| compound | functional | remark | energy of formation [eV per atom] |
|---|---|---|---|
| amorphous Ga69Sr16Si15 oxide | ML-r²SCAN | a learned potential made the glass | -2.54 |
| non-crystalline Si18.9Ta10.3Mg5.2O59N6.6 | ML-r²SCAN | a learned potential made the glass | -2.71 |
| non-crystalline Si20.1Al11.3Mg2.9Sc2.2O63.4 | ML-r²SCAN | a learned potential made the glass | -3.01 |
| non-crystalline Si20.5Y15.4O64.1 | ML-r²SCAN | a learned potential made the glass | -3.30 |
| non-crystalline Si20Sr16Mg4O60 | ML-r²SCAN | a learned potential made the glass | -3.12 |
| amorphous Y50Se27Sc23 oxynitride with 25% N | ML-r²SCAN | a learned potential made the glass | -2.69 |
| non-crystalline germanium-sulfur (34 at.% Ge and 66 at.% S) | ML-r²SCAN+D3 | a learned potential made the glass | -0.27 |
| non-crystalline germanium-arsenic-selenium (9 at.% Ge, 28 at.% As and 63 at.% Se) | ML-r²SCAN+D3 | a learned potential made the glass | -0.07 |
| amorphous Ge37Te49Se14 | ML-r²SCAN+D3 | a learned potential made the glass | 0.01 |
| non-crystalline gallium-arsenic-antimony (9 at.% Ga, 85 at.% As and 6 at.% Sb) | ML-r²SCAN+D3 | a learned potential made the glass | -0.07 |
| non-crystalline germanium-antimony-sulfur (53 at.% Ge, 13 at.% Sb and 34 at.% S) | ML-r²SCAN+D3 | a learned potential made the glass | -0.07 |
| non-crystalline arsenic-tellurium-selenium (25 at.% As, 10 at.% Te and 65 at.% Se) | ML-r²SCAN+D3 | a learned potential made the glass | 0.02 |
| non-crystalline Ti18.1Si11.3Y2.4Al2.4O65.9 | ML-r²SCAN | a learned potential made the glass | -3.02 |
| non-crystalline Ga32.5Mg14.6O31.7N21.1 | ML-r²SCAN | a learned potential made the glass | -1.72 |
| non-crystalline germanium-silicon-antimony-tellurium (36 at.% Ge, 21 at.% Si, 18 at.% Sb and 25 at.% Te) | ML-r²SCAN+D3 | a learned potential made the glass | 0.05 |
| non-crystalline Ge3SiSe6 | ML-r²SCAN+D3 | a learned potential made the glass | -0.23 |
| non-crystalline germanium-arsenic-selenium (14 at.% Ge, 46 at.% As and 40 at.% Se) | ML-r²SCAN+D3 | a learned potential made the glass | -0.02 |
| non-crystalline gallium-germanium-arsenic-sulfur (14 at.% Ga, 43 at.% Ge, 19 at.% As and 24 at.% S) | ML-r²SCAN+D3 | a learned potential made the glass | -0.17 |
| non-crystalline Al17.4Y14.3Si6.9O61.4 | ML-r²SCAN | a learned potential made the glass | -3.36 |
| non-crystalline Mg18.3Al12.9Ti6.2Si4.2O58.4 | ML-r²SCAN | a learned potential made the glass | -3.02 |
| amorphous Cu54Sr46 oxynitride with 23% N | ML-r²SCAN | a learned potential made the glass | -1.85 |
| non-crystalline germanium-silicon-selenium-sulfur (46 at.% Ge, 7 at.% Si, 23 at.% Se and 24 at.% S) | ML-r²SCAN+D3 | a learned potential made the glass | -0.16 |
| non-crystalline germanium-antimony-tellurium-selenium-sulfur (27 at.% Ge, 16 at.% Sb, 38 at.% Te, 8 at.% Se and 11 at.% S) | ML-r²SCAN+D3 | a learned potential made the glass | -0.03 |
| non-crystalline Al26.6Si12O56.5N4.9 | ML-r²SCAN | a learned potential made the glass | -2.88 |